Surrogate-model predictions for real and hypothetical materials:

We ran ML-r²SCAN on Cd2Bi2O5 in P21/c and found that its elastic anisotropy (universal index) is 1.26. When La3CBr5 in P-1 is calculated with ML-r2SCAN+rVV10, the elastic anisotropy (universal index) is 1.40. When Sc2ZrLaCu2Al3 in Amm2 is calculated with ML-r²SCAN, the elastic anisotropy (universal index) is 0.92. When Ni4CuIn3 in P4/mmm is calculated with ML-r²SCAN, the elastic anisotropy (universal index) is 5.0. We ran ML-r²SCAN on BAlO3 in Pnma and found that its elastic anisotropy (universal index) is 0.233. We ran ML-r2SCAN+rVV10 on In(TeO3)Cl in P21/c and found that its elastic anisotropy (universal index) is 1.42. When Sr8Ta5Mn3Nb2O22 in I-4 is calculated with ML-r²SCAN, the elastic anisotropy (universal index) is 0.212. When SrMnGe2O6 in C2/c is calculated with ML-r2SCAN+U, the elastic anisotropy (universal index) is 0.40. When CoHfC2 in R-3m is calculated with ML-r²SCAN, the elastic anisotropy (universal index) is 0.34. We ran ML-r2SCAN+U on Sr2TaCrO6 in P21/c and found that its elastic anisotropy (universal index) is 0.074. When TaV2Co14P9 in R3m is calculated with ML-r²SCAN, the elastic anisotropy (universal index) is 0.059. We ran ML-r²SCAN on Ti4Ni5Ge in Pmmm and found that its elastic anisotropy (universal index) is 1.42. We ran ML-r²SCAN on La2IrAl3 in R-3m and found that its elastic anisotropy (universal index) is 0.151. We ran ML-r²SCAN on Ta3PdPtIn3 in P-6 and found that its elastic anisotropy (universal index) is 0.269. We ran ML-r²SCAN on Zn4Ni2Sn8PdRh in I41md and found that its elastic anisotropy (universal index) is 0.38. When ordered Ba0.25Sr0.25Ca1.5Sn in Pmc21 is calculated with ML-r²SCAN, the elastic anisotropy (universal index) is 0.224. We ran ML-r²SCAN on RhAlSn in F-43m and found that its elastic anisotropy (universal index) is 0.084. We ran ML-r²SCAN on ReGeP2 in I-42d and found that its elastic anisotropy (universal index) is 0.60. When MnGe3O8 in R-3m is calculated with ML-r²SCAN, the elastic anisotropy (universal index) is 2.9. We ran ML-r²SCAN on Zn2RuF8 in I222 and found that its elastic anisotropy (universal index) is 1.60. When IrIn2Al in Cmcm is calculated with ML-r²SCAN, the elastic anisotropy (universal index) is 2.60. When Na4Zr5O12 in P-3m1 is calculated with ML-r²SCAN, the elastic anisotropy (universal index) is 1.56. When Co8Sb3AsRh4 in C2 is calculated with ML-r²SCAN, the elastic anisotropy (universal index) is 0.53. We ran ML-r²SCAN on Zr10Nb5Co2Pt4 in P-1 and found that its elastic anisotropy (universal index) is 0.36. When Y40Si2Ge3Te15Se20 in I-4m2 is calculated with ML-r²SCAN, the elastic anisotropy (universal index) is 0.52. We ran ML-r²SCAN on Y5AsP4 in Immm and found that its elastic anisotropy (universal index) is 0.36. We ran ML-r2SCAN+U on BaLaAlO4 in I4mm and found that its elastic anisotropy (universal index) is 0.45. When Ta4MnNb3Ga2Ni in P-3m1 is calculated with ML-r²SCAN, the elastic anisotropy (universal index) is 0.160. We ran ML-r²SCAN on Sc3Rh2Cu in P4/mbm and found that its elastic anisotropy (universal index) is 0.073. When Si4H6MnO6 in P21/c is calculated with ML-r2SCAN+U+rVV10, the elastic anisotropy (universal index) is 1.72. We ran ML-r²SCAN on Mg2CuSiRu3Rh4 in R3m and found that its elastic anisotropy (universal index) is 0.41. We ran ML-r2SCAN+rVV10 on La4S2O in R-3m and found that its elastic anisotropy (universal index) is 1.30.